Machine-learning estimates, not calculations

According to estimated r2SCAN+rVV10, Pb(111) bonded to TaB(111) (remark: this method has passed no lab check, and failed one on pairs that react) has an interfacial cleavage energy of 1.9 J/m².

At the estimated r2SCAN+rVV10 level, Ga(001) grown on Ni₂Si(101) shows a work of separation (WoS) of 2.5 J/m².

According to estimated r2SCAN+rVV10, Al(001) bonded to N-terminated Ti₃AlN(001) (remark: this method has passed no lab check, and failed one on pairs that react) has an interfacial cleavage energy of 2.3 J/m².

According to estimated r2SCAN+rVV10, PtCoO₂(011̄2) grown on CaMg₂N₂(101̄1) (remark: this method failed a lab check: work of separation) has a work of separation (WoS) of 1.2 J/m².

According to estimated r2SCAN+rVV10, MgAg(110) grown on Pd(100) has a work of separation (WoS) of 3.8 J/m².

At the estimated r2SCAN+rVV10 level, Y₂C(0001) grown on TmMg(100) shows a work of separation (WoS) of 2 J/m².

According to estimated r2SCAN+rVV10, BiOBr(001) grown on NdOCl(001) has a work of separation (WoS) of 0.5 J/m².

At the estimated r2SCAN+rVV10 level, MoP(0001) grown on Cu₃Al(001) shows a work of separation (WoS) of 3.9 J/m².